All results below come from a machine-learned surrogate that estimates what the named method would give; none is a calculation or measurement. Some random noise has been added.

With ML-estimated r2SCAN, the segregation energy (minimum dopant energy over interface sites minus its energy within the semiconductor) for an interface between TiSi and Ge(111) containing substitutional B (remark: an idealized interface) is -1.0 eV.
With the ML-estimated r2SCAN functional, the dopant segregation energy (best interface site relative to the semiconductor interior, negative if the interface is preferred) for the Rh2Ge/Ge(111) interface with Ni at an interstitial site (remark: an idealized interface) works out to -1.44 eV.
The short answer is that the ML-estimated r2SCAN interface segregation energy for Te at a site normally held by Si sitting between the LaSn3 film and the Si(001) surface (remark: an idealized interface) is -2.6 eV.
For interstitial Ag at the plane of contact between Tm and SiGe(001) (remark: an idealized interface), we find the ML-estimated r2SCAN interface segregation energy (lowest-energy interface site minus semiconductor bulk site) to be -2.5 eV.
Result for the amorphous TiZrO4/Ge(001) heterointerface hosting substitutional Bi (remark: an idealized interface; a learned potential made the glass), ML-estimated r2SCAN level, segregation energy (best interface site versus semiconductor bulk, negative values favour pile-up): about -0.57 eV.
